FeMo₄S₈ in P3m1 | ML-r2SCAN (remark: without LO-TO splitting) | top optical phonon: 442 cm⁻¹